# Surrogate-model predictions for real and hypothetical materials (not first-principles results)

With ML-r2SCAN+rVV10 with HSE06 band edges, we obtain for a film of hcp Os(0001) on cubic ZnGa$_2$O$_4$(110), lattice match 2 (remark: this method failed a lab check) a Schottky barrier Φ$_n$ of 1.13 eV.